A fitted model's guesses.

crystal & symmetry & case & method & κ$_{L}$ [W/mK] \\
\hline
CaHI & P4/nmm & at 300 K & ML-r2SCAN+rVV10 & 3.3 \\